Estimates, from a fitted model

Columns: ML-estimated relative permittivity; ML-estimated high-frequency dielectric constant; ML-estimated band gap E_g [eV]
CaHf$_{0.6}$Ti$_{0.4}$O$_{3}$: 60 4.47 3.77
O$_{6}$SmTaZr: 30.1 4.53 4.32
cubic Ca$_{2}$MgTeO$_{6}$ (Fm$\bar{3}$m): 13.8 3.37 4.29
cubic Ba$_{2}$InVO$_{6}$ (Fm$\bar{3}$m): 20.8 4.58 2.42
Ba$_{2}$GdPd$_{2}$F$_{15}$: 6.6 2.58 3.04
Sr$_{2}$Al$_{2}$GeO$_{7}$: 8.9 2.78 5.75
LaCrSO$_{6}$: 10.9 3.42 3.71
Sr$_{3}$Ca$_{5}$RuPt$_{2}$O$_{12}$: 13.1 4.62 1.40
Ba2Mg0.93Zn0.07WO6: 18.5 4.14 3.63
NdMg$_{4}$Ta$_{6}$B$_{3}$O$_{25}$: 20.4 3.84 4.47
BaPSbO2: 14.0 5.8 1.73
MnSe2CO8: 8.1 3.26 3.96
K3Mo12PO40: 16.4 4.48 2.29
monoclinic CoCrO$_{6}$Tb$_{2}$ (P2$_{1}$/c): 17.0 5.0 1.37
Y$_{3}$BO$_{3}$P$_{2}$: 15.6 6.4 1.86
Cs2Sb2H2O7: 8.5 2.90 3.88